{"formula": "Sr2CaZrCl10", "sg": "Pmc21", "xc": "ML-r2SCAN+rVV10", "vibrational free energy F_vib at T = 200 K [meV atom⁻¹]": 4.0}
{"formula": "SrGdIrO6", "sg": "P312", "xc": "ML-r2SCAN", "vibrational free energy F_vib at T = 200 K [meV atom⁻¹]": 43.6}
{"formula": "MgZn3S4", "sg": "P-4m2", "xc": "ML-r2SCAN+rVV10", "vibrational free energy F_vib at T = 200 K [meV atom⁻¹]": 23.3}
{"formula": "AgBiOSe", "sg": "Pca21", "xc": "ML-r2SCAN+rVV10", "vibrational free energy F_vib at T = 200 K [meV atom⁻¹]": -5.5}
{"formula": "Ba2H3F", "sg": "P4/mmm", "xc": "ML-r2SCAN", "vibrational free energy F_vib at T = 200 K [meV atom⁻¹]": 58.8}
{"formula": "Pr(TeSe4)(SeH)", "sg": "P21/c", "xc": "ML-r2SCAN", "vibrational free energy F_vib at T = 200 K [meV atom⁻¹]": 13.0}
{"formula": "Li4Ca3Mn2As4", "sg": "P21/c", "xc": "ML-r2SCAN", "vibrational free energy F_vib at T = 200 K [meV atom⁻¹]": 18.5}
{"formula": "ZrCdTeSO4", "sg": "Ccc2", "xc": "ML-r2SCAN+rVV10", "vibrational free energy F_vib at T = 200 K [meV atom⁻¹]": 40.9}
{"formula": "Sr2InSbO6", "sg": "R3", "xc": "ML-r2SCAN", "vibrational free energy F_vib at T = 200 K [meV atom⁻¹]": 44.0}
{"formula": "KNi2CoO6", "sg": "C2/c", "xc": "ML-r2SCAN+U", "vibrational free energy F_vib at T = 200 K [meV atom⁻¹]": 68.4}
{"formula": "Cs2LiScI6", "sg": "P-3m1", "xc": "ML-r2SCAN+rVV10", "vibrational free energy F_vib at T = 200 K [meV atom⁻¹]": -34.2}
{"formula": "RhPS", "sg": "P213", "xc": "ML-r2SCAN", "vibrational free energy F_vib at T = 200 K [meV atom⁻¹]": 47.8}
{"formula": "AsLi13", "sg": "Fm-3c", "xc": "ML-r2SCAN", "vibrational free energy F_vib at T = 200 K [meV atom⁻¹]": 34.2}
{"formula": "Cs2LiFeF6", "sg": "P1", "xc": "ML-r2SCAN+U", "vibrational free energy F_vib at T = 200 K [meV atom⁻¹]": 19.1}
{"formula": "YBTe3", "sg": "P21/c", "xc": "ML-r2SCAN", "vibrational free energy F_vib at T = 200 K [meV atom⁻¹]": 3.8}
{"formula": "BeTe6O13", "sg": "R-3", "xc": "ML-r2SCAN", "vibrational free energy F_vib at T = 200 K [meV atom⁻¹]": 51.5}